Surrogate-model predictions for known or invented materials (not first-principles results)

Task: estimate the ML-r2SCAN meta-GGA result for monoclinic NaCoVSe₃ (P2₁/m, No. 11).
Answer: R(633 nm) 31 %

Q: What does ML-r2SCAN meta-GGA give for monoclinic Mn₈Ni₂Rh (C2/m, No. 12)?
A: The R(633 nm) is 56 %.